In place of calculations or measurements, all entries below give a machine-learned model's estimate of what the named method would yield. Some random noise has been added.

The neutral-pair binding energy (positive when the pair is more stable than its separate neutral parts) obtained with estimated HSE06 for Pd on the Ti sublattice directly beside one Li atom in an interstitial position in rutile TiO2 is 2.6 eV.
When cubic BN with interstitial Pt sitting right next to one Sb atom in place of a host N atom is treated with estimated HSE06, the binding energy (cost of moving the two defects far apart, all species neutral) is 1.8 eV.
Question: For zinc-blende GaAs containing Te at a site normally held by As and F at a site normally held by As as nearest neighbours, what is the neutral-state binding energy in estimated HSE06? Answer: 0.62 eV.
If you need the pairwise binding energy for a complex of a single B interstitial and substitutional Te on the As site at nearest-neighbour separation in InGaAs2 (remark: all defects neutral), estimated HSE06 gives 0.28 eV.
